Estimated by a model fitted to DFT

| formula | theory | remark | ideal work of separation (W_sep) [J m-2] |
|---|---|---|---|
| BaSiN2(010) with a Mn3Ga(001) overlayer | ML-r²SCAN+rVV10 | this method failed a lab check: work of separation | 0.5 |
| I41/amd Mo2N(001) on P6222 TaGe2(0001) | ML-r²SCAN+rVV10 | - | 3.4 |
| BaCu2Se2(001) with a bcc W(110) overlayer | ML-r²SCAN+rVV10 | this method failed a lab check: work of separation | 2.9 |
| Y2SiO5(20-1) with a hexagonal La(0001) overlayer | ML-r²SCAN+rVV10 | this method failed a lab check: work of separation | 1.4 |